Estimates, from a fitted model

For each compound: ML-estimated direct energy gap [eV]; ML-estimated volume per atom [Å³ per atom]; ML-estimated band gap [electronvolts]; ML-estimated Debye temperature [kelvin]
Al0.9In0.1Se (aluminum indium selenide): 2.56, 24.8, 2.4, 230
Hf0.5Ta0.5N0.8O1.2: 2.66, 11.57, 2.2, 440
TaRhSn: 2.16, 19.18, 1.4, 310
ordered Rb0.6Li0.4BiS2: 1.83, 26.4, 1.0, 200
Zn2InAgS4: 2.51, 21.9, 2.3, 270
MgTi4Cu3O12 (Im-3): 2.24, 9.82, 1.7, 620
BiSr2AsO6: 4.17, 15.87, 3.3, 310
EuMoN3 (europium molybdenum nitride): 1.32, 12.52, 1.1, 410
BiCd6Se10 (bismuth cadmium selenide): 1.45, 26.9, 1.2, 170
Sn3As3Ir: 0.66, 22.2, 0.36, 270
Si0.9In0.1S: 2.17, 22.5, 2.0, 310
Se3Sr: 1.65, 26.2, 1.6, 220
K0.06Rb1.94PdC2: 2.74, 26.4, 2.8, 190
CsSbN2: 3.08, 23.4, 2.6, 200
Zn3PS4: 3.19, 20.1, 2.8, 310
MgH10C3N8: 6.08, 9.49, 5.4, 410
Sn0.9Ge0.1S2: 2.85, 23.7, 2.4, 220
Ge0.81Se0.04Te1.96: 0.63, 31.0, 0.57, 170
Sr5Y8Fe4O21 (strontium yttrium iron oxide): 2.24, 13.49, 2.0, 440
Ta2In3Bi9O23: 3.52, 14.66, 3.0, 290
TbSeI: 2.97, 34.4, 2.8, 160
Ge0.24Sn0.76S: 1.36, 23.7, 1.3, 230
NbAg3S4 (niobium silver sulfide): 2.91, 25.1, 2.4, 180
Na2PtN2 (sodium platinum nitride): 1.84, 14.01, 1.0, 320
Al2NiS4 (aluminum nickel sulfide): 1.82, 18.37, 1.5, 350
Ga1.41La0.59O3 (gallium lanthanum oxide): 5.33, 12.86, 4.5, 440
Na0.2Ag1.8S: 1.22, 19.88, 1.1, 170
TaLi3Se4 (tantalum lithium selenide): 3.22, 26.2, 3.0, 150
NaLiSe: 3.76, 20.3, 3.4, 320
ZrIrBi intermetallic: 1.21, 21.6, 1.1, 250
ZnAl1.5Ga0.5O4 (zinc aluminum gallium oxide): 6.24, 9.67, 5.9, 690
Nb3MnN3O5: 1.68, 12.08, 1.4, 470